Estimated by a model fitted to DFT

ML-hybrid DFT (HSE06) gives the Zn_Si–Zn_Si center in β-Si3N4 a binding energy (positive if they attract) (Zn_Si(-1) + Zn_Si(0) → Zn_Si–Zn_Si(-1)) of 0.64 eV.

ML-estimated hybrid DFT (HSE06) gives the Hf_Al–Ta_Al center in rhombohedral LaAlO3 a binding energy (positive if they attract) (Hf_Al(+1) + Ta_Al(0) → Hf_Al–Ta_Al(+1)) of 0.32 eV.

estimated hybrid DFT (HSE06) gives Zr on Ga's site next to interstitial F in wurtzite GaN [P63mc] a binding energy (positive if they attract) (between neutral defects) of 3.56 eV.

ML-hybrid DFT (HSE06) gives the S_O–Y_Ge center in alpha-quartz GeO2 a binding energy (positive if they attract) (between neutral defects) of 1.45 eV.

estimated hybrid DFT (HSE06) predicts that the As_O–N_i center in baddeleyite (ZrO2) has a binding energy (positive if they attract) (Fermi level at mid-gap) of 1.65 eV.

ML-hybrid DFT (HSE06) predicts that the Pd_Si–Pt_Si center in c-Si has a binding energy (positive if they attract) (between neutral defects) of 1.22 eV.

surrogate hybrid DFT (HSE06) gives C on W's site next to interstitial K in 2H-WSe2 [P63/mmc] a binding energy (positive if they attract) (Fermi level at mid-gap) of 0.94 eV.

ML-predicted hybrid DFT (HSE06) gives the F_i–Mn_i center in ordered Hf0.5Zr0.5O2 [Pc] (ordered alloy structure) a binding energy (positive if they attract) (between neutral defects) of 2.83 eV.

surrogate hybrid DFT (HSE06) gives the Bi_Ge–P_Ge center in zinc-blende Si0.5Ge0.5 [F-43m] (ordered alloy structure) a binding energy (positive if they attract) (between neutral defects) of 0.19 eV.

ML-predicted hybrid DFT (HSE06) gives the Zn_In–Ni_i center in zinc-blende InP a binding energy (positive if they attract) (Zn_In(-1) + Ni_i(+1) → Zn_In–Ni_i(0)) of 0.61 eV.

estimated hybrid DFT (HSE06) predicts that the Fe_Hf–O_i center in monoclinic HfO2 has a binding energy (positive if they attract) (between neutral defects) of 0.71 eV.

ML-predicted hybrid DFT (HSE06) predicts that the Nb_Al–Ti_Al center in theta-Al2O3 [C2/m] has a binding energy (positive if they attract) (Nb_Al(+1) + Ti_Al(+1) → Nb_Al–Ti_Al(+2)) of -0.26 eV.

surrogate hybrid DFT (HSE06) predicts that As on O's site next to interstitial H in rutile SnO2 [P42/mnm] has a binding energy (positive if they attract) (As_O(-1) + H_i(+1) → As_O–H_i(0)) of 0.95 eV.

ML-estimated hybrid DFT (HSE06) predicts that the Mn_Al–Mn_Al center in wurtzite AlN [P63mc] has a binding energy (positive if they attract) (Mn_Al(0) + Mn_Al(0) → Mn_Al–Mn_Al(0)) of 0.52 eV.

surrogate hybrid DFT (HSE06) predicts that the Ag_Zn–Cd_Zn center in wurtzite ZnO [P63mc] has a binding energy (positive if they attract) (between neutral defects) of 0.15 eV.

surrogate hybrid DFT (HSE06) predicts that Be on In's site next to Ti on In's site in bixbyite In2O3 [Ia-3] has a binding energy (positive if they attract) (between neutral defects) of 1.94 eV.